# Predictions of a model fitted to DFT for materials that may not exist

We ran ML-r2SCAN on HgSiO3 in #14 and found that its mean linear thermal expansion at 300 K is 9.0 ppm/K. We ran ML-HSE06 on Cu2Tl2PaLaTe6 in #44 and found that its estimated band gap is 1.20 eV. We ran ML-r2SCAN+rVV10 on the ZnSe(110)/FeAl3Si2(001) interface, fit 2 (remark: this method failed a lab check) and found that its work of separation is 1.17 J/m². We ran an ML model of a dielectric-dependent hybrid + SOC on the β-Al1.25Ga0.75O3/β-Ga2O3 heterojunction, strained to β-Al0.5Ga1.5O3 (010) (remark: this method failed a lab check) and found that its hole barrier from the first layer into the second is -0.06 eV.